Surrogate-model predictions

1. bcc W (110)/Sr2B2O5 (001) junction: surrogate r²SCAN+rVV10 (remark: this method failed a lab check: work of separation) work of separation W_sep 1.2 J/m2
2. Tm (0001)/Al (111) junction: surrogate r²SCAN+rVV10 work of separation W_sep 2.7 J/m2
3. W-terminated CuAl2-type W2B (001)–TiAl (101) interface: surrogate r²SCAN+rVV10 (remark: this method has passed no lab check, and failed one on pairs that react) work of separation W_sep 5 J/m2
4. ilmenite-type ZnTiO3 (10−14)–CuAu (101) interface: surrogate r²SCAN+rVV10 (remark: this method failed a lab check: a work of adhesion's change between two substrates) work of separation W_sep 1 J/m2
5. Pm-3m ZrIr3(100) on Pm-3n Cr3Si(100): surrogate r²SCAN+rVV10 work of separation W_sep 5.3 J/m2
6. CoSn2 (101)/As (0001) junction: surrogate r²SCAN+rVV10 work of separation W_sep 0.7 J/m2
7. Th (111)/Ba2ZnN2 (001) junction: surrogate r²SCAN+rVV10 (remark: this method failed a lab check: work of separation) work of separation W_sep 1.5 J/m2
8. P4/nmm ZrS(001) on Pm-3m ScPt3(100): surrogate r²SCAN+rVV10 work of separation W_sep 2 J/m2